These calculated values have been blurred a little, so none is exact.

For diffusion of the Sc_Al-Va_Al complex in Al₂O₃ (C2/m, No. 12, θ-phase, q = -3), approximate r2SCAN meta-GGA gives the max. ETS over solute jumps as about 1.6 eV.
Within approximate r2SCAN meta-GGA, the grain-boundary segregation free energy ΔG_seg for Nb in Al at 500 K comes to -0.3 eV.
The entry for Caᵢ migration in Ga₂O₃ (C2/m, No. 12, β-phase, q = +2) records the approximate r2SCAN meta-GGA migration energy along [0 1 0] as about 0.5 eV.
We consider a Σ3 (110) twist grain boundary in Mo with O at interstitial site 1, for which the approximate r2SCAN (Ansatz, on a learned potential's structure, mesh ang: 32) per-defect segregation energy is about -1.3 eV.
Approximate r2SCAN meta-GGA predicts the activation energy for diffusion for diffusion of the Ni_Ti-Va_Ti complex in Ti (P6₃/mmc, No. 194, hcp) to be 2.90 eV.
The binding energy for Ga_Al⁻² + Ge_Al⁻¹ -> (Ga_Al-Ge_Al)⁻³ (isolated defects minus complex) obtained with approximate PBE0 for a pair made of a germanium-for-aluminum substitution and a gallium-for-aluminum substitution in α-Al₂O₃ (remark: some electrons of Ga_Al–Ge_Al(-3) may be the host's own; some electrons of Ga_Al(-2) may be the host's own) is -0.21 eV.
Result for the C- and S-decorated Σ5(310) CSL boundary in Cu (configuration 2, C in interstitial position 2, S on the compressed host site), approximate r2SCAN meta-GGA level, per-defect segregation energy: about -0.35 eV.
Checked the approximate HSE06 hybrid DFT metastable (+1/+2) charge transition level below the CBM for a pair made of a tin-for-silicon substitution and a sulfur-for-oxygen substitution in α-quartz SiO₂ (P3₂21, No. 154) and got about 7.1 eV.
Evaluating the partition energy in Al₀.₂₅Ga₀.₇₅As relative to GaAs for N in place of As at the interface of Al0.25Ga0.75As on GaAs(001) (1.56×10¹⁴ per cm²) with approximate r2SCAN meta-GGA gives about -0.25 eV.
With the approximate r2SCAN with HSE06 band edges functional, the ΦBn for NiZn on GaAs(001) (remark: this method failed its lab check) works out to 1.18 eV.
Question: For the sulfur dopant occupying germanium site 3 in atomic plane 1, surrounded by 1 Ti, 2 Ge and 1 Si atoms, in sample 2 of the interface between Si₀.₅Ge₀.₅ and amorphous Ti₀.₃₃(Si,Ge)0.67, what is the electron barrier height shift in approximate r2SCAN (VASP, relaxed)? Answer: -0.7 eV.
